Estimated by a model fitted to DFT

| crystal | theory | remark | result |
|---|---|---|---|
| R32 Ni3S2(01-12) on P-6m2 WN(0001) | estimated r²SCAN+rVV10 | - | work of interfacial separation 3.8 J m⁻² |
| Fm-3m Cs2SnCl6(100) on Pna21 ZnSiN2(010) | estimated r²SCAN+rVV10 | - | work of interfacial separation 0.3 J m⁻² |
| cubic TiN(100) on a cubic HfC(100) substrate | estimated r²SCAN+rVV10 | - | work of interfacial separation 1.4 J m⁻² |
| LaGaO₃(100) (orthorhombic perovskite structure) with a Ca(001) overlayer | estimated r²SCAN+rVV10 | this method failed a lab check: a work of adhesion's change between two substrates | work of separation (WoS) 2.2 J m⁻² |
| P4/mmm CoPt(100) on P63/mmc GaSe(0001) | estimated r²SCAN+rVV10 | this method failed a lab check: work of separation | work of interfacial separation 0.9 J m⁻² |
| cubic AlAs(110) on a cubic SrN₂O₆(110) substrate | estimated r²SCAN+rVV10 | - | work of interfacial separation 0.7 J m⁻² |
| tetragonal Pd₄S(110) on an orthorhombic Ta₃N₅(001) substrate | estimated r²SCAN+rVV10 | this method failed a lab check: work of separation | work of interfacial separation 2.4 J m⁻² |
| PdCoO₂(01−12) (delafossite structure) with a Ti(0001) overlayer | estimated r²SCAN+rVV10 | this method has passed no lab check, and failed one on pairs that react | work of separation (WoS) 4.9 J m⁻² |
| tetragonal TiAlN₂(001) [rock salt (100)] on a cubic PbTiO₃(100) substrate | estimated r²SCAN+rVV10 | this method failed a lab check: work of separation | work of interfacial separation 3.6 J m⁻² |
| orthorhombic IrSi(010) on a hexagonal V₂AlC(0001) substrate | estimated r²SCAN+rVV10 | - | work of interfacial separation 5 J m⁻² |
| cubic SrMg(110) on an A15 Nb₃Te(110) substrate | estimated r²SCAN+rVV10 | - | work of interfacial separation 2 J m⁻² |